Approximate values from a learned model

According to ML-HSE06, on the structure from r2SCAN+U, of the electrons alone, at long wavelengths, FeN2O8Tl (space group C2/m, No. 12) has an optical refractive index of 1.82.
At the ML-r2SCAN level, Ba16F42I2Sn3 (space group C2, No. 5) shows an effective electron mass in the c direction of 1.08 m0.